Estimates for ideal, clean interfaces

ML-predicted r2SCAN+rVV10 run on orthorhombic SrRuO3(010)/hexagonal AuSn(0001) stack finished: work of separation = 1.52 J/m²
ML-predicted r2SCAN+rVV10 run on cubic Ba3SnO(100)/cubic DyH2(111) stack finished: work of separation = 0.93 J/m²
ML-predicted r2SCAN+rVV10 run on fcc Co(110)/fcc Pt(111) stack finished: work of separation = 4.79 J/m²
ML-predicted r2SCAN+rVV10 run on P42/mnm V8N(100) on P4mm PbTiO3(210) (remark: this method failed a lab check: work of separation) finished: work of separation = 3.13 J/m²
ML-predicted r2SCAN+rVV10 run on rhombohedral Sb2Te3(0001)/hexagonal Sr3GaN3(10-11) stack finished: work of separation = 0.62 J/m²
ML-predicted r2SCAN+rVV10 run on B2 TiRe(100)/cubic Nb3Al2C(100) stack finished: work of separation = 6 J/m²
ML-predicted r2SCAN+rVV10 run on CoAl(110) on PdCoO2(01−12) (delafossite structure) (remark: this method has passed no lab check, and failed one on pairs that react) finished: work of separation = 2.67 J/m²
ML-predicted r2SCAN+rVV10 run on cubic LaH2(110)/orthorhombic RuSb2(010) stack (remark: this method failed a lab check: work of separation) finished: work of separation = 1.42 J/m²
ML-predicted r2SCAN+rVV10 run on δ-Ni2Si(101)/trigonal Sb2Te(0001) stack finished: work of separation = 1.51 J/m²
ML-predicted r2SCAN+rVV10 run on P6/mmm VB2(10-12) on Fd-3m LiGa(110) finished: work of separation = 2.77 J/m²
ML-predicted r2SCAN+rVV10 run on monoclinic Ga4GeO8(001)/kesterite Cu2ZnGeTe4(100) stack finished: work of separation = 0.37 J/m²
ML-predicted r2SCAN+rVV10 run on rhombohedral TlSbTe2(01-12)/rhombohedral CuRhO2(01-12) stack finished: work of separation = 0.95 J/m²
ML-predicted r2SCAN+rVV10 run on In(101) deposited on LaPO4(001) (monazite structure) (remark: this method failed a lab check: a work of adhesion's change between two substrates) finished: work of separation = 0.46 J/m²
ML-predicted r2SCAN+rVV10 run on orthorhombic Cu2SnTe3(010)/cubic MgPd(100) stack finished: work of separation = 1.71 J/m²
ML-predicted r2SCAN+rVV10 run on cubic Fe(110)/tetragonal WSi2(110) stack finished: work of separation = 4.74 J/m²
ML-predicted r2SCAN+rVV10 run on fcc Th(100)/tetragonal HfSiS(001) stack finished: work of separation = 1.97 J/m²